{"formula": "Ni-Al-Ti-Co amorphous alloy (19 at.% Al, 9 at.% Ti and 7 at.% Co, balance Ni)", "xc": "ML-DFT-r2SCAN", "remark": "a learned potential made the glass; the modulus is about 15% above a fully relaxed glass's", "elastic modulus (E) [GPa]": 129}
{"formula": "La₂₄Sc₇RhO₄₈", "sg": "#8", "xc": "ML-DFT-HSE06", "estimated VBM–CBM gap [eV]": 3.04}
{"formula": "Sc₂Ti₂O₇", "sg": "#12", "case": "H interstitial (Hᵢ)", "xc": "ML-r²SCAN with HSE06 band edges", "remark": "further charges may be stable", "donor level (1+/0) above Ev [eV]": 4.15}
{"formula": "Ho2SnCl2", "sg": "R-3m", "xc": "ML-r²SCAN+D4", "remark": "4f levels left out", "estimated VBM–CBM gap [eV]": 0.04}
{"formula": "largely disordered Ni₃Sr on top of Al₂O₃", "xc": "ML-DFT-r2SCAN", "remark": "a learned potential made the glass", "work of adhesion Wad for rigid separation [J/m^2]": 2.61}
{"formula": "BaZn2(PO4)2", "sg": "P-1", "case": "(010) surface, from the bulk band edges", "xc": "ML-DFT-r2SCAN", "ionization potential [eV]": 7.06}
{"formula": "Ca2Hf3Si5", "sg": "Ibam", "xc": "ML-DFT-r2SCAN", "plasma energy ħω_p (r2SCAN) [eV]": 2.40}
{"formula": "CoUS₃", "sg": "#62", "xc": "ML-HSE06+D3", "estimated VBM–CBM gap [eV]": 0.83}
{"formula": "Sc3AlB5", "sg": "Immm", "xc": "ML-DFT-r2SCAN", "electrical resistivity at 300 K [μΩ·cm]": 14.7}
{"formula": "C₁₈H₁₈SiSn", "sg": "#2", "xc": "ML-r²SCAN+rVV10", "compression modulus [GPa]": 10.2}
{"formula": "Be3GeP2Te2", "sg": "P-4m2", "xc": "ML-r²SCAN+rVV10", "shear modulus [GPa]": 55}
{"formula": "VW₇", "sg": "#5", "case": "V and W on each other's sites, charge: 0", "xc": "ML-DFT-r2SCAN", "close anti-site pair energy [eV]": -0.07}
{"formula": "C5H4BrClO3", "sg": "Pna21", "xc": "ML-r²SCAN+rVV10", "CBM effective mass [m_e]": 6.0}
{"formula": "Tl₁₀Te₆Se₉", "sg": "#15", "xc": "ML-r²SCAN+rVV10", "formation energy [eV per atom]": -0.30}
{"formula": "Pr₂Mn₂O₇", "sg": "#227", "xc": "ML-r²SCAN+U and HSE06", "static relative permittivity": 22.5}
{"formula": "tetragonal Si₃Ge(112) [diamond structure (110)]/cubic C(110) interface, fit 3", "xc": "ML-r²SCAN+rVV10 with HSE06 band edges", "valence band offset (Si₃Ge relative to C) [eV]": 0.60}
{"formula": "Au6AsS2", "sg": "P21/m", "case": "(001) surface", "xc": "ML-RPBE", "RPBE adsorption energy of H [eV]": 0.16}
{"formula": "Cs2PaBr5F", "sg": "I4mm", "xc": "ML-DFT-HSE06", "clamped-ion dielectric permittivity ε(∞)": 2.91}
{"formula": "C3H3SnNaO6", "sg": "P213", "xc": "ML-r²SCAN+U+rVV10", "remark": "without LO-TO splitting", "ω_max(Γ) [1/cm]": 3019}
{"formula": "CoSnW2O8", "sg": "C2/c", "xc": "ML-HSE06, on the structure from r²SCAN+U", "clamped-ion dielectric permittivity ε(∞)": 5.53}
{"formula": "Ti₃Pt/GaP(001)", "xc": "ML-DFT-r2SCAN", "interface energy E_int [J/m^2]": -0.11}
{"formula": "Fe₂(OLi)₃Br", "sg": "#14", "xc": "ML-DFT-HSE06", "estimated VBM–CBM gap [eV]": 3.06}
{"formula": "Na₃Ag₂Te₄", "sg": "#14", "xc": "ML-DFT-r2SCAN", "estimated VBM–CBM gap [eV]": 0.04}
{"formula": "FrBaAs", "sg": "#216", "case": "(110)-oriented surface", "xc": "ML-DFT-r2SCAN", "ionization potential [eV]": 2.36}